# Learned estimates of DFT results for known or invented materials (not simulated directly)

Crystal	Symmetry	Theory	Result
Cs₂CdSnO₄	I4̄	ML-r2SCAN+rVV10	hole mass 2.96 m_e
CsLi(PO3)2	C2/c	ML-r²SCAN	hole mass 11.1 m_e
Cs₂RbYCl₆	Fm3̄m	ML-r2SCAN+rVV10	hole mass 3.2 m_e
Mg₇ZnCd₂SeS₉	P3m1	ML-HSE06 with spin-orbit coupling where it matters, averaged at 300 K, over all directions	mean hole mass in HSE06 1.25 mₑ
Pb₁₀H₈CoN₆O₄S₂	P1̄	ML-r2SCAN+rVV10	hole mass 4.0 m_e
Rb₃Na₃Y₂Rh₂O₉	Cm	ML-r²SCAN	hole mass 10.3 m_e
CaZrPbS₅	P4/ncc	ML-r²SCAN	hole mass 0.80 m_e
SiInO(AsO₄)	C2/c	ML-r²SCAN	hole mass 2.78 m_e
Ba3ScGaAg2IrO9	P21/c	ML-r2SCAN, averaged at 300 K, over all directions	mean hole mass 4.8 mₑ
La₂OTe₂	Cmc2₁	ML-r²SCAN	hole mass 0.79 m_e
LiAsTeO₆	P3̄1c	ML-r²SCAN	hole mass 4.6 m_e
KSbO3	Pm-3m	ML-r2SCAN, averaged at 300 K, over all directions	mean hole mass 2.24 mₑ
C₄H₈N₂OSe	P2₁/c	ML-r2SCAN+rVV10	hole mass 4.9 m_e
Na2Ti5Si2NiO14	P-1	ML-r2SCAN+U	hole mass 14.1 m_e
BaCaH4	Pnma	ML-r²SCAN	hole mass 1.19 m_e
Hg2H33C7Br10N13	P21/c	ML-r2SCAN+rVV10	hole mass 3.7 m_e
K2RbNaF4	Fdd2	ML-r²SCAN	hole mass 9.0 m_e
Ba6HfZrSe10	P-4m2	ML-r²SCAN	hole mass 1.21 m_e
Ge₂Mo₃CO₁₀	C2	ML-r2SCAN+U	hole mass 5.5 m_e
AlVMoO₇	Pnma	ML-r²SCAN	hole mass 4.8 m_e
La₃NdS₆	Pc	ML-r2SCAN+rVV10	hole mass 1.06 m_e
MgCdGa₈Co₂S₁₆	F4̄3m	ML-r²SCAN	hole mass 3.05 m_e
Cs2KPO4	P21/m	ML-r²SCAN	hole mass 9.4 m_e
Na₃Ag₂F₅	I4/mmm	ML-r2SCAN+rVV10	hole mass 2.45 m_e
(Br₅)(AsF₆)	C2/c	ML-r2SCAN+rVV10	hole mass 4.5 m_e
BNbO₄	P4₂/nmc	ML-r²SCAN	hole mass 1.80 m_e
Ca₂Cd₂Sn₂SbAs₇	P1̄	ML-HSE06 with spin-orbit coupling where it matters, averaged at 300 K, over all directions	mean hole mass in HSE06 0.44 mₑ
KS₃	P2₁/c	ML-r2SCAN+rVV10	hole mass 2.58 m_e
BeGaSiN3	C222	ML-r²SCAN	hole mass 1.17 m_e
PdSn₃O₈	R3̄m	ML-r2SCAN+U+rVV10	hole mass 3.03 m_e
MnV2Bi2O9	Cmcm	ML-r²SCAN	hole mass 7.8 m_e
K3Tl5Br8	R-3m	ML-r2SCAN+rVV10	hole mass 0.87 m_e